CaMg<sub>3</sub>Sc<sub>20</sub>Ga<sub>9</sub>Ni<sub>2</sub> (space group Pmm2, orthorhombic)
functional: ML-DFT (r2SCAN)
states at the Fermi level: 0.620 per eV per atom

Au<sub>3</sub>BiSb<sub>4</sub> (space group Cmmm, orthorhombic)
functional: ML-r2SCAN+rVV10
states at the Fermi level: 0.455 per eV per atom

MnPd4Sn (space group C2/m)
functional: ML-DFT (r2SCAN)
states at the Fermi level: 0.367 per eV per atom

La<sub>3</sub>Ga<sub>4</sub>Si<sub>3</sub>Ir<sub>2</sub>C<sub>3</sub> (space group P4/nmm, tetragonal)
functional: ML-DFT (r2SCAN)
states at the Fermi level: 0.284 per eV per atom

Ti<sub>4</sub>CuGaN<sub>2</sub> (space group P-6m2, hexagonal)
functional: ML-DFT (r2SCAN)
states at the Fermi level: 0.510 per eV per atom

Ti<sub>8</sub>V<sub>3</sub>Sb<sub>8</sub>Te<sub>3</sub>W<sub>2</sub> (space group Amm2, orthorhombic)
functional: ML-DFT (r2SCAN)
states at the Fermi level: 0.459 per eV per atom

Ti<sub>5</sub>Nb<sub>2</sub>Rh (space group Fmm2, orthorhombic)
functional: ML-DFT (r2SCAN)
states at the Fermi level: 1.24 per eV per atom

Zn2Ga6Al (space group R3)
functional: ML-DFT (r2SCAN)
states at the Fermi level: 0.335 per eV per atom

Sm<sub>8</sub>P<sub>3</sub>Te<sub>4</sub>Se (space group R-3m, rhombohedral)
functional: ML-r2SCAN+rVV10
states at the Fermi level: 0.348 per eV per atom

Y<sub>4</sub>ZrCu<sub>5</sub> (space group P4/mmm, tetragonal)
functional: ML-DFT (r2SCAN)
states at the Fermi level: 0.588 per eV per atom

La<sub>5</sub>AsSb<sub>4</sub> (space group Immm, orthorhombic)
functional: ML-r2SCAN+rVV10
states at the Fermi level: 0.072 per eV per atom

Yb2Mn12Sb7 (space group P-6)
functional: ML-DFT (r2SCAN)
states at the Fermi level: 0.576 per eV per atom

Mg6Ga4NiSn12 (space group P21/m)
functional: ML-DFT (r2SCAN)
states at the Fermi level: 0.367 per eV per atom

Pt<sub>3</sub>Se (space group Cmcm, orthorhombic)
functional: ML-DFT (r2SCAN)
states at the Fermi level: 0.451 per eV per atom

Fe<sub>7</sub>PdPt<sub>56</sub>Rh<sub>14</sub>Au<sub>2</sub> (space group P-3m1, trigonal)
functional: ML-DFT (r2SCAN)
states at the Fermi level: 1.03 per eV per atom

La<sub>6</sub>CoRh<sub>2</sub> (space group P2<sub>1</sub>/c, monoclinic)
functional: ML-DFT (r2SCAN)
states at the Fermi level: 0.96 per eV per atom